Estimates for ideal, clean interfaces

With ML-r2SCAN+rVV10, we obtain for P-3m1 Ba3MgNb2O9(0001) on P-3m1 Ba5Ta4O15(0001) a work of separation per unit area of 1.76 J/m2. Calculations on TbMg (100) on a SrS (100) substrate with ML-r2SCAN+rVV10 (remark: this method failed a lab check: work of separation) yield a work of separation per unit area of 0.99 J/m2. Calculations on TiS₂ (0001) on a SrAgP (101̄2) substrate with ML-r2SCAN+rVV10 yield a work of separation per unit area of 1.08 J/m2. Calculations on P63/mmc AuSn(10-10) on P-3m1 La2O2S(0001) with ML-r2SCAN+rVV10 (remark: this method failed a lab check: work of separation) yield a work of separation per unit area of 0.58 J/m2. With ML-r2SCAN+rVV10, we obtain for LaZn₅ (0001) on a Ta₅N₆ (0001) substrate a work of separation per unit area of 3.01 J/m2. Calculations on I-42d CuInSe2(110) on C2/m Gd3BiO3(100) with ML-r2SCAN+rVV10 yield a work of separation per unit area of 1.01 J/m2. Calculations on P-3m1 SrMg2Bi2(0001) on Fm-3m Li2Te(111) with ML-r2SCAN+rVV10 yield a work of separation per unit area of 0.96 J/m2. Calculations on CuSe₂ (010) on a ThRh₃ (100) substrate with ML-r2SCAN+rVV10 yield a work of separation per unit area of 3.32 J/m2. With ML-r2SCAN+rVV10, we obtain for BiI₃ (011̄2) on a cubic GaN (110) substrate a work of separation per unit area of 0.54 J/m2. Calculations on TiRu (110) on a Nb₃B₄ (001) substrate with ML-r2SCAN+rVV10 yield a work of separation per unit area of 4.46 J/m2. Calculations on P-6m2 WC(10-11) on Pm-3m MgAu(110) with ML-r2SCAN+rVV10 yield a work of separation per unit area of 2.68 J/m2. Calculations on Zr₅Si₃ (101̄0) on a RuSb₂ (110) substrate with ML-r2SCAN+rVV10 (remark: this method failed a lab check: work of separation) yield a work of separation per unit area of 2.73 J/m2.